Estimates, from a fitted model

For each compound: ML-estimated bandgap [electron volts]; ML-estimated isotropic shear modulus [gigapascals]; ML-estimated formation energy [eV/atom]
Ba2AsSbS5 is 2.0, 17.0, -1.24
indium tin sulfide In0.24Sn0.76S is 1.3, 19.9, -0.54
Cu10Zn2Sb4Se13 is 1.0, 21.1, -0.31
NiHgSe2O6 (P21/c) is 3.4, 23.5, -0.92
barium cadmium sulfide Ba0.05Cd0.95S (P63mc) is 2.5, 16.9, -0.83
potassium tantalum bismuth selenide K3Ta2BiSe11 is 1.4, 10.1, -0.80
europium lutetium tantalum oxide EuLu2TaO7 is 3.4, 84, -3.64
Fe2H15.5Se0.9S2.1O19.75 is 2.9, 16.6, -1.21
InFe0.02Ga0.98Zn2O5 is 3.1, 55, -1.97
KZn2As2HO8 is 4.6, 19.0, -1.71
LiMgSb0.08S3As0.92 is 2.5, 22.1, -1.03
Cd3P1.8Si0.2 is 0.8, 24.1, -0.18
Ca3Pd6Br2O10 is 1.3, 38.2, -1.37
LuAgTe2O8 is 2.8, 46.9, -1.64
Pb0.4Ca0.3Sr0.3Mo0.99W0.01O4 is 3.5, 31.4, -2.30
Ba2Eu3Se6O18 is 2.7, 24.7, -2.07
Mn0.3Cd0.7Hg3C6S6Cl2O6 is 3.2, 7.2, -0.59
InIO (P4/nmm) is 2.6, 17.8, -1.30
DySeI is 2.9, 13.9, -1.90
cesium potassium tin iodide Cs0.54K0.46SnI3 is 1.5, 7.0, -0.99
Hg0.96Cd0.04S is 1.4, 14.1, -0.28
cadmium indium sulfide Cd0.81In0.19S (P63mc) is 2.5, 17.3, -0.75
CI3 is 2.4, 5.4, 0.33
Ba5.98Cd0.02Al2SnSe11 is 2.2, 18.4, -1.78
Br4Cl2Cu2Te is 2.0, 8.7, -0.57
potassium thallium cadmium sulfide KTlCd2S4 is 2.2, 14.4, -0.75
RbAs3Se2O12 is 4.2, 24.7, -1.32
mercury zinc cadmium sulfide Hg0.99Zn0.01Cd3S4 is 1.8, 17.2, -0.64
Ba4Ge3S9Br2 is 2.9, 15.3, -1.55
molybdenum tungsten sulfide Mo0.9W0.1S2 is 1.9, 40.1, -0.98
CuBiSBr2 is 1.1, 15.3, -0.55
Au0.06Li0.94S2V is 0.64, 40.4, -1.28